Estimates, from a fitted model

# ML-estimated formation enthalpy [eV/at.]; ML-estimated indentation hardness [HV]; ML-estimated room-temperature thermal conductivity [W/m·K]; ML-estimated shear modulus [GPa]; ML-estimated incompressibility [GPa]
RbNaO | -1.31 153 1.65 16 35.5
Zn₂TiH₂O₅ (space group Imm2) | -1.99 449 2.43 28 76
CsYO2 | -2.98 475 2.41 47 85
NdSbS | -1.66 274 12.0 39 74
Si₃Y | -0.43 637 19.1 53 91
Pm₂S₃ (promethium sesquisulfide) | -2.36 345 2.05 39 84
Rb₀.₈₅K₀.₁₅AuO₂ | -0.90 193 1.98 14 32.5
Al₃Sr | -0.26 351 21.1 33 52